About these data: all values are estimated by a machine-learned model of the named method and are neither calculated nor measured. Some random noise has been added.

Question: For the Fe(110)/HfC(001) (rock salt type) interface with 4.0e14 Ti atoms per square centimetre (remark: this method has passed no lab check, and failed one on pairs that react), what is the work of separation (relaxed, with the impurity staying on whichever surface gives the lower energy) in surrogate r2SCAN+rVV10? Answer: 3.0 J/m².
Density functional theory with surrogate r2SCAN+rVV10 puts the relaxed interfacial work of separation for Pt(111)/SiO₂(101) (α-cristobalite structure) with C impurities at 7.3e14 cm⁻² between film and substrate (remark: this method failed a lab check: a work of adhesion's change between two substrates) at 0.4 J/m².
Surrogate r²SCAN work of adhesion (energy per area to part the interface into relaxed surfaces, leaving the impurity where the energy is lower) for Cu₃Au(111) on Al-terminated Ti₂AlN(0001) (211 MAX type) with Al at 0.44 monolayer coverage trapped beneath the film (remark: not checked against measurements): 1.9 J/m².
For Cr(110) deposited over an amount of Ti equivalent to 3/4 ML on MgO(110) (rock salt type) (remark: this method failed a lab check: a work of adhesion's change between two substrates), surrogate r2SCAN+rVV10 gives the work of separation as 2.3 J/m².
Here the relaxed film-substrate work of separation for the NiAl(110)/NiSi₂(110) (fluorite type) interface with Al at 9.8 atoms per nm² (remark: not checked against measurements) is given by surrogate r²SCAN as 2.0 J/m².
